Machine-learning estimates, not calculations

Calculations on I4/mcm Pt3Ge(101) on P-3m1 CaMg2Bi2(0001) with estimated r²SCAN+rVV10 (remark: this method failed a lab check: work of separation) yield a separation work of 1.82 J/m².
With estimated r²SCAN+rVV10, we obtain for Os(0001) on VB(101) (CrB structure) (remark: this method has passed no lab check, and failed one on pairs that react) an ideal work of separation (W$_{sep}$) of 4.72 J/m².
With estimated r²SCAN+rVV10, we obtain for tetragonal SrGa$_4$(101) on top of tetragonal Cu$_2$CdSnS$_4$(001) (remark: this method failed a lab check: work of separation) a separation work of 1.35 J/m².
With estimated r²SCAN+rVV10, we obtain for cubic Cu$_3$Au(110) on top of rhombohedral NdAlO$_3$(10-14) (remark: this method failed a lab check: work of separation) a separation work of 1.35 J/m².
Calculations on L12 Ni$_3$Si(100) on top of tetragonal Fe$_2$B(001) with estimated r²SCAN+rVV10 yield a separation work of 5.94 J/m².
Calculations on β′-TaRu(101) on top of orthorhombic ScGe$_2$(010) with estimated r²SCAN+rVV10 yield a separation work of 3.93 J/m².
Calculations on hexagonal SrAgP(10-10) on top of tetragonal TlInSe$_2$(100) with estimated r²SCAN+rVV10 yield a separation work of 0.66 J/m².
Calculations on the LiTaO$_3$(10−10)/Ba(110) interface with estimated r²SCAN+rVV10 (remark: this method failed a lab check: a work of adhesion's change between two substrates) yield an ideal work of separation (W$_{sep}$) of 1.23 J/m².
Calculations on tetragonal CoGa$_3$(111) on top of cubic C(111) with estimated r²SCAN+rVV10 (remark: this method failed a lab check: work of separation) yield a separation work of 3.72 J/m².
With estimated r²SCAN+rVV10, we obtain for monoclinic MoO$_2$(010) on top of cubic ZrIr$_3$(111) a separation work of 2.77 J/m².
With estimated r²SCAN+rVV10, we obtain for hexagonal YCu$_5$(10-10) on top of cubic ZrIr$_3$(100) a separation work of 4.6 J/m².
With estimated r²SCAN+rVV10, we obtain for Pnma TiSi(210) on Cmcm CsCuO(100) (remark: this method failed a lab check: work of separation) a separation work of 1.48 J/m².
With estimated r²SCAN+rVV10, we obtain for F-43m GaAs(110) on Pnma CaTiO3(010) a separation work of 0.48 J/m².
Calculations on tetragonal TaP(001) on top of monoclinic TaON(100) with estimated r²SCAN+rVV10 (remark: this method failed a lab check: work of separation) yield a separation work of 3.41 J/m².
Calculations on tetragonal Cu$_2$WS$_4$(001) on top of cubic RbI(100) with estimated r²SCAN+rVV10 yield a separation work of 0.23 J/m².
With estimated r²SCAN+rVV10, we obtain for Fm-3m ScAs(100) on I41md TaP(101) a separation work of 1.39 J/m².
With estimated r²SCAN+rVV10, we obtain for cubic YPt$_3$(100) on top of tetragonal ZnGeAs$_2$(100) (remark: this method failed a lab check: work of separation) a separation work of 2.86 J/m².
With estimated r²SCAN+rVV10, we obtain for Fd-3m NdMg2(110) on Fm-3m Al(110) a separation work of 2.06 J/m².
With estimated r²SCAN+rVV10, we obtain for C2/m As2Te3(001) on I41/amd CaCrO4(100) a separation work of 0.28 J/m².
With estimated r²SCAN+rVV10, we obtain for cubic Ir$_3$Ge$_7$(100) on top of cubic LaMg$_2$(100) a separation work of 2.79 J/m².
Calculations on cubic LaRh$_2$(100) on top of orthorhombic IrGe(001) with estimated r²SCAN+rVV10 yield a separation work of 3.44 J/m².
Calculations on Fm-3m Li3Sb(111) on P-3m1 MgBr2(0001) with estimated r²SCAN+rVV10 yield a separation work of 0.26 J/m².
With estimated r²SCAN+rVV10, we obtain for cubic BaMoO$_3$(100) on top of cubic TiPtGe(110) (remark: this method failed a lab check: work of separation) a separation work of 2.32 J/m².
Calculations on P63/mmc Co(10-10) on Pm-3n Nb3Sn(110) with estimated r²SCAN+rVV10 yield a separation work of 4.21 J/m².